{"compound": "Ba11O12", "space_group": "P-1", "method": "ML-r2SCAN+U and HSE06", "εs": 46}
{"compound": "BaHf0.75Ti0.25O3/Sr0.5Ca0.5HfO3 heterostructure grown on BaSn0.25Ti0.75O3(001)", "method": "an ML model of a dielectric-dependent hybrid with spin–orbit coupling", "remark": "this method failed a lab check", "VBO (BaHf0.75Ti0.25O3 − Sr0.5Ca0.5HfO3) [eV]": 0.3}
{"compound": "FrSbF6", "space_group": "#148", "method": "ML-r2SCAN meta-GGA", "remark": "without LO-TO splitting", "highest Γ-point phonon frequency [cm^-1]": 636}
{"compound": "Cs2ZnSnS4", "space_group": "#31", "method": "ML-r2SCAN+rVV10", "κL (avg., isotopically pure, 300 K, r2SCAN-BTE) [W/m·K]": 1.0}
{"compound": "Pnma Ru4Si3(001) on Pnnm In4Se3(010)", "method": "ML-r2SCAN+rVV10 with HSE06 band edges", "remark": "this method failed a lab check", "Schottky barrier Φn [eV]": 0.1}
{"compound": "W2RuSi2", "space_group": "P4/mbm", "system": "Ru and W on each other's sites, charge: 0", "method": "ML-r2SCAN meta-GGA", "site-exchange energy for two neighboring atoms [eV]": 0.1}
{"compound": "InBr3", "space_group": "#12", "method": "ML-r2SCAN and r2SCAN+rVV10", "εs": 6.5}
{"compound": "K4Tl2S5", "space_group": "P-1", "system": "S vacancy", "method": "ML-DD-RSH-CAM", "remark": "further charges may be stable", "(+/0) CTL above the VBM [eV]": 1.5}
{"compound": "CsTlHfF6", "space_group": "#149", "system": "(0001) facet", "method": "ML-r2SCAN meta-GGA", "IP [eV]": 6.6}
{"compound": "Pb3Os on amorphous ZrO2", "method": "ML-r2SCAN meta-GGA", "remark": "a learned potential made the glass", "work per unit area to separate the interface without relaxation [J/m^2]": 0.2}
{"compound": "Ge (100) contacted by Mo5Si3", "method": "ML-r2SCAN meta-GGA", "interfacial energy [J/m^2]": 1.5}
{"compound": "MgTeN2", "space_group": "P63/mmc", "system": "interstitial H", "method": "ML-DD-RSH-CAM", "remark": "further charges may be stable", "(0/−) CTL above the VBM [eV]": 1.4}